MgAl2Se4 in C2/m was studied in ML-r²SCAN, where its estimated band gap equals 2.04 eV. Zn-Sn-Ba-O glass (cation ratio Zn:Sn:Ba = 46:43:11) was studied in ML-r²SCAN+rVV10 (remark: a learned potential made the glass), where its density equals 6.10 g/cm³. Y11CuW12O48 in P1 was studied in ML-r²SCAN+U, where its hole mass equals 12.6 m_e. Within ML-r²SCAN, Ag2O in P6/mmm is found to have an estimated band gap of 0.00 eV. A substitutional aluminum impurity at the titanium site (Al_Ti) in Ba2HfTiO6 in P4mm (in the growth that favours it most) was studied in ML-r²SCAN with HSE06 band edges (remark: further charges may be stable), where its formation energy with Fermi level in mid gap equals 0.20 eV. Within ML-r²SCAN with HSE06 band edges, a copper vacancy (Vac_Cu) in Cu3VTe4 in P-43m (remark: further charges may be stable) is found to have a transition level above valence band (0/-1) of 0.04 eV. Within ML-r²SCAN, crystalline WTcC2 on amorphous Al2O3 (remark: a learned potential made the glass; this method failed a lab check) is found to have an effective work function of 4.30 eV. Within ML-r²SCAN+U, a neutral oxygen vacancy (Vac_O) in YVO4 in I4_1/amd (O-rich) is found to have a defect formation energy of 5.75 eV.